Surrogate-model predictions

Al$_\text{Ga}$-Sn$_\text{In}$ in CuAu-I ordered In$_{0.5}$Ga$_{0.5}$As [P$\bar{4}$m2] (ordered alloy structure) was studied in ML-predicted hybrid DFT (HSE06), where its binding energy of the complex (positive if bound) for Fermi energy at the valence band edge equals -0.02 eV.